Machine-learning estimates, not calculations

## monoclinic HfO2, beryllium atom at an interstitial site paired with a nitrogen interstitial
surrogate HSE06 results
binding energy (attraction positive) for Be_i(+2) + N_i(-3) → Be_i–N_i(-1): 2.75 eV

## GeO2, interstitial Sr atom, q = +2, rutile
estimated HSE06 results
energy barrier for diffusion (excluding formation): 1 eV

## α-quartz SiO2, Al at a Si site next to an extra, interstitial O atom
ML-estimated HSE06 results
stabilization energy of the pair in Al_Si(0) + O_i(+1) → Al_Si–O_i(+1): 1.71 eV

## BN (P63/mmc), Bi migration by the interstitial mechanism, hexagonal, charge +1
ML-r2SCAN results
kinetic barrier to long-range diffusion: 0.25 eV